Values estimated by a neural network for real and hypothetical materials:

ML-r2SCAN+D3 run on a-Ge–Si–Sb–Se (22 at.% Ge, 7 at.% Si, 15 at.% Sb and 56 at.% Se) (remark: a learned potential made the glass) finished: formation energy E_f = -0.19 eV atom⁻¹
ML-r2SCAN+D3 run on a-Ge–Sb–Te–Se (7 at.% Ge, 9 at.% Sb, 23 at.% Te and 61 at.% Se) (remark: a learned potential made the glass) finished: formation energy E_f = -0.03 eV atom⁻¹